| formula | space group | method | result |
|---|---|---|---|
| NiLuNaO3 | #63 | ML-r2SCAN+U | c-axis hole mass mh,c 2.9 m₀ |
| Fe6MgO16 | #10 | ML-r2SCAN+U and HSE06 | largest ωLO among the polar modes 986 cm⁻¹ |
| Pt4AgSc | #191 | ML-r2SCAN | elastic stiffness C33 283 GPa |
| Zn7Cu3Ni3 | R-3m | ML-r2SCAN | imaginary part of the interband dielectric function at 1.25 eV 15 |